Surrogate-model predictions

With ML-predicted HSE06, we obtain for the B_C substitutional defect with the Bi_C substitutional defect as its nearest neighbour in 4H-SiC in P63mc (remark: shallow levels aren't counted) a E(+1/0) − E_VBM of 0.83 eV.
Calculations on an In_Al substitution paired with magnesium at an aluminum site in α-Al2O3 with surrogate HSE06 (remark: shallow levels aren't counted) yield a transition level above valence band (-1/-3) of 8.1 eV.
Calculations on substitutional Zr on the Sn site next to a single Mg atom replacing Sn in rutile SnO2 with ML-estimated HSE06 (remark: shallow levels aren't counted) yield a transition level above valence band (+1/0) of 0.44 eV.
Calculations on Re on Zr's site next to S on O's site in monoclinic ZrO2 with ML-predicted HSE06 (remark: shallow levels aren't counted) yield a transition level above valence band (+7/+5) of 0.9 eV.
With surrogate HSE06, we obtain for the Se monovacancy with Al substituting for W as its nearest neighbour in bulk 2H-WSe2 (remark: shallow levels aren't counted) a thermodynamic -2/-3 level above the valence band of 1.1 eV.
With estimated HSE06, we obtain for the Li-on-Si substitution immediately neighbouring the K interstitial in α-quartz SiO2 (remark: shallow levels aren't counted) a ε(0/-1) above the valence band maximum of 2.97 eV.
Calculations on an In atom occupying a Hf site next to P replacing an O atom in monoclinic HfO2 with surrogate HSE06 (remark: shallow levels aren't counted) yield a transition level above valence band (+2/-2) of 2.72 eV.
With surrogate HSE06 hybrid DFT, we obtain for P on Si's site next to vanadium (V, which isn't a vacancy) on Si's site in diamond cubic Si in Fd-3m (remark: shallow levels aren't counted) a donor level (0/+) above E_v of 0.43 eV.
Calculations on Br on C's site next to Sc on C's site in diamond with surrogate HSE06 (remark: shallow levels aren't counted) yield a -1/-2 level relative to the VBM of 5 eV.
With ML-estimated HSE06, we obtain for Si on the O site beside a Fe atom occupying an In site in crystalline InGaZnO4, with Ga and Zn ordered in rows (remark: shallow levels aren't counted) a -1/-2 ionization level above the VBM of 2.94 eV.
With surrogate HSE06, we obtain for Pt on the Si sublattice and the F-on-Si substitution side by side in zinc-blende SiGe in F-43m (an ordered alloy) (remark: shallow levels aren't counted) a E(-1/-2) − E_VBM of 1.02 eV.
With estimated HSE06, we obtain for Cl on O's site next to In on Si's site in hafnon (HfSiO4) (remark: shallow levels aren't counted) a transition level above valence band (+2/+1) of 0.37 eV.
With surrogate HSE06, we obtain for a complex of a strontium atom occupying a tin site and an oxygen vacancy in litharge-type SnO (remark: shallow levels aren't counted) a position of the +2/0 level above the VBM of 0.38 eV.
Calculations on the Cd_Ga-Re_Ga complex in cubic GaAs with surrogate HSE06 (remark: shallow levels aren't counted) yield a transition level above valence band (0/-1) of 0.91 eV.
Calculations on Al on Ga's site next to Cl on P's site in cubic GaP with ML-estimated HSE06 (remark: shallow levels aren't counted) yield a +2/+1 level relative to the VBM of 1.35 eV.